Surrogate-model predictions

Within ML-r2SCAN+rVV10, the hexagonal titanium (0001)/rhombohedral bismuth (0001) interface is found to have a work of separation (WoS) of 1.86 J/m². Within ML-r2SCAN+rVV10, the hexagonal beryllium (0001)/4H silicon carbide (0001)B interface (remark: this method failed a lab check: work of separation) is found to have a work of separation (WoS) of 3.13 J/m².